compound & symmetry & case & functional & remark & (+1/0) charge transition level above the VBM [eV] \\
\hline
Cu2 Ge1 O5 & R$\bar{3}$m, No. 166 & point defect $\mathrm{Ge_{i}}$ & ML-r2SCAN with HSE06 band edges & further charges may be stable & 2.0 \\
S8 Th1 W6 & R$\bar{3}$, No. 148 & point defect $\mathrm{S_{i}}$ & ML-r2SCAN+rVV10 with HSE06 band edges & further charges may be stable & 0.3 \\